# ML estimates for real and hypothetical materials (not calculations)

compound  symmetry  system  theory  remark  result
bilayer AgTe2Cl  -  -  ML-r²SCAN+rVV10  this method failed a lab check  energy per unit area required to separate the layers 0.370 J m-2
BaSc2S4  Pnma  Sc and Ba on each other's sites, charge: 0  ML-r²SCAN  -  site-exchange energy for two neighboring atoms 2.68 eV
tetragonal ThIn4AuBr4Cl7  I-4  -  ML-r²SCAN+rVV10  -  me* 7.0 m_e
β-(AlxGa1−x)2O3 (x = 0.625)/β-(InxGa1−x)2O3 (x = 0.125) interface, pseudomorphic on β-AlIn0.25Ga0.75O3(−201)  -  -  an ML model of a dielectric-dependent hybrid with spin–orbit coupling  this method failed a lab check  valence band offset of β-Al1.25Ga0.75O3 with respect to β-In0.25Ga1.75O3 -0.44 eV
monoclinic K2Pb(SeO3)2  P21  -  ML-r²SCAN and HSE06  -  static dielectric constant κ 11.4
La14YAl  P3  -  ML-r²SCAN  -  formation energy -0.04 eV per atom
body-centered tetragonal indium metal  -  isolated Mn solute atom  ML-r²SCAN  -  enthalpy of dissolution of the solute from its elemental form 0.41 eV
Ca2Ti2VCu2O10  P-1  neutral O vacancy, O-rich  ML-r²SCAN  -  ΔEf 2.98 eV
monoclinic K2TlY2ScS6  C2/m  -  ML-r²SCAN  -  me* 0.91 m_e
tetragonal Pd3Pt2  I4/mmm  -  ML-PBEsol  -  bulk resistivity at room temperature 9.0 uOhm cm
C15 ScNi2(111) on monoclinic Y2SiO5(10-1)  -  -  ML-r²SCAN+rVV10  this method failed a lab check  work per unit area to separate the interface into two free surfaces 1.83 J m-2
Si0.8125Ge0.1875/Si0.5Ge0.5 on Si(001)  -  -  ML-HSE06 with spin–orbit coupling  this method failed a lab check  conduction band offset of Si0.5Ge0.5 with respect to Si0.8125Ge0.1875 0.12 eV
tetragonal cadmium gallium sulfide  I-4  -  ML-r²SCAN, without spin-orbit coupling, averaged at 300 K, over all directions  -  average hole effective mass 1.45 m_e
ZnBSiOx glass (Zn:B:Si = 43:38:19)  -  -  ML-r²SCAN+rVV10  a learned potential made the glass  Young's modulus E 64 GPa
orthorhombic BaNiSn6Au  Cmcm  -  ML-r²SCAN  -  Drude plasma frequency 4.11 eV
cubic Cu2TiGe(210) slab  Fm-3m  -  ML-r²SCAN  -  work function 4.41 eV
cubic VWCu2  F-43m  -  ML-r²SCAN  -  αV/3 at 300 K 9.4 10⁻⁶/K
tetragonal Ra2CFeO3S  P4/nmm  -  ML-r²SCAN  -  me* 2.10 m_e
triclinic Ba3Al3Ge2Bi3O16  P-1  -  ML-r²SCAN  -  hole eff. mass 10.0 m_e
monoclinic Be2SiSe4  P21  -  ML-r²SCAN  -  isotopically pure average lattice thermal conductivity at 300 K (r2SCAN, BTE) 15.4 W/mK
Ge with an a-Si0.7Sr0.3O1.7 overlayer  -  -  ML-r²SCAN with hybrid band edges  a learned potential made the glass; this method failed a lab check  electron tunneling barrier 3.57 eV
orthorhombic BaAu2SnS4  C2221  -  ML-HSE06 with spin-orbit coupling where it matters, over all directions  -  me* 0.37 m_e
trigonal La2O3(0001) on cubic CaS(100)  -  -  ML-r²SCAN+rVV10  this method failed a lab check  work per unit area to separate the interface into two free surfaces 0.77 J m-2
monoclinic sodium hydrazinidoborane  P21/c  Na_i defect  ML-DD-RSH-CAM  further charges may be stable  (+1/0) thermodynamic transition level above the valence band edge 7.27 eV
triclinic C13H9ClN4OS  P-1  P_O defect, at the allowed chemical potentials that minimize its formation energy  ML-r²SCAN with HSE06 band edges  further charges may be stable  formation energy ΔEf with the Fermi level at the center of the bandgap 4.72 eV
zircon-type TbVO4(110)/cubic AlAs(100)  -  -  ML-r²SCAN+rVV10 with HSE06 band edges  4f levels left out  valence band offset of TbVO4 with respect to AlAs -3.69 eV
orthorhombic NbCo2CdP3  Amm2  -  ML-r²SCAN+rVV10  -  Drude plasma frequency 2.72 eV
AcVO4  P2/c  -  ML-r²SCAN  -  me* 4.8 m_e
Ca2Pd2Ag  Immm  -  ML-r²SCAN  -  predicted VBM–CBM gap 0.00 eV
hexagonal ZrPt4Ga6(10-11) slab  P-6m2  -  ML-r²SCAN  -  surface energy σ 1.26 J m-2
triclinic HfSn15H64(101) slab  P1  -  ML-r²SCAN+rVV10  -  surface energy σ 0.08 J m-2
orthorhombic Fe2W3O12  -  -  ML-r²SCAN+U  -  modulus of elasticity in shear 26.1 GPa